Estimates, from a fitted model

ML-estimated atomic volume [Å³ per atom]
PtV4 13.87
Rb2CoO4 18.73
H9FIn5I3N [Pnma] 19.61
Na2LiInAs2 22.5
PrCo1.7Fe0.3Ge2 16.76
CuCdAs 18.01
Ca4P7Pd8 16.41
NdZn13 15.95
C2La2Ni 18.65
I2O13Se2 14.25
Rb3HoV2O8 17.51
Br6Te6Zr 34.1
NdH8C2P2O6 10.64
MnOs3 13.61
LaRh4.25Ni0.75 16.65
RbLiSeBr4O5 22.5
Rb2Re2S5 26.2
RbNaLa6WO13 16.17
PrMn6Ge6 15.14
Zn10Si3H4O18 11.77
SrK2O2 [Cmc2_1] 20.3
LaSCl3O2 [P-1] 22.4
Zr0.13Ti0.87N 9.93
MnAl2O3F 10.34